Machine-learning estimates, not calculations

ML-predicted r2SCAN+rVV10 run on orthorhombic Ir3Si4(100) grown on monoclinic ZrSe3(001) (remark: this method failed a lab check: work of separation) finished: work of separation W_sep = 1.08 J/m2
ML-predicted r2SCAN+rVV10 run on cubic YZn(111) grown on cubic ThP(100) finished: work of separation W_sep = 1.9 J/m2
ML-predicted r2SCAN+rVV10 run on monoclinic ZrTe3(10-1) grown on cubic CoGa(110) finished: work of separation W_sep = 1.31 J/m2
ML-predicted r2SCAN+rVV10 run on Pm-3m CoGa(110) on Im-3m Mo(111) finished: work of separation W_sep = 3.87 J/m2
ML-predicted r2SCAN+rVV10 run on cubic HoRh(110) grown on cubic Pt(111) finished: work of separation W_sep = 4.14 J/m2
ML-predicted r2SCAN+rVV10 run on rhombohedral Ba3P2O8(0001) grown on hexagonal Al5C3N(0001) finished: work of separation W_sep = 0.55 J/m2
ML-predicted r2SCAN+rVV10 run on tetragonal LaOF(100) grown on tetragonal InGaP2(100) [zincblende (110)] finished: work of separation W_sep = 1.35 J/m2
ML-predicted r2SCAN+rVV10 run on tetragonal Nb4N5(001) grown on tetragonal RuO2(100) finished: work of separation W_sep = 3.08 J/m2
ML-predicted r2SCAN+rVV10 run on tetragonal NbTe4(111) grown on TiSi2(001) [Fddd] finished: work of separation W_sep = 1.47 J/m2
ML-predicted r2SCAN+rVV10 run on orthorhombic V3B4(001) grown on orthorhombic Cu3Sn(001) finished: work of separation W_sep = 3.24 J/m2
ML-predicted r2SCAN+rVV10 run on hexagonal Hf2S(0001) grown on cubic TmTl(111) finished: work of separation W_sep = 2.79 J/m2
ML-predicted r2SCAN+rVV10 run on P21/m Zn3Mo2O9(001) on R-3m NaYS2(0001) finished: work of separation W_sep = 0.59 J/m2